{"formula": "BaCl₆Mg₂", "sg": "P3̄1m", "xc": "ML-r²SCAN+rVV10", "conduction-band density-of-states effective mass [m_0]": 0.43}
{"formula": "Mg4Cu3Hg3Pt8", "sg": "R-3m", "xc": "ML-r2SCAN", "minimum plasma energy ħω_p [eV]": 3.48}